Estimates for ideal, clean interfaces

With surrogate r2SCAN+rVV10, we obtain for LaRh2(111) [Fd-3m] grown on ScGe(010) [Cmcm] a work of separation of 2.14 J/m².
Calculations on NaAlF4(010) [Cmcm] grown on BaSiF6(10-10) [R-3m] with surrogate r2SCAN+rVV10 yield a work of separation of 0.26 J/m².
Calculations on Pm-3m TaIr3(100) on Fdd2 PtF4(010) with surrogate r2SCAN+rVV10 (remark: this method failed a lab check: work of separation) yield a work of separation of 4.22 J/m².
With surrogate r2SCAN+rVV10, we obtain for Pnma LaFeO3(100) on F-43m ZnS(100) a work of separation of 0.97 J/m².
With surrogate r2SCAN+rVV10, we obtain for F-43m ZnSe(110) on Pm-3m CsCl(100) a work of separation of 0.51 J/m².
With surrogate r2SCAN+rVV10, we obtain for NbO(110) [Pm-3m] grown on LiTa3O8(110) [C2/c] (remark: this method failed a lab check: work of separation) a work of separation of 1.38 J/m².
Calculations on the Sn(100)/monazite-type LaPO4(010) interface with surrogate r2SCAN+rVV10 (remark: this method failed a lab check: a work of adhesion's change between two substrates) yield a work of separation of 0.37 J/m².
Calculations on NbTe2(20-1) [C2/m] grown on TiRe(110) [Pm-3m] with surrogate r2SCAN+rVV10 yield a work of separation of 2.16 J/m².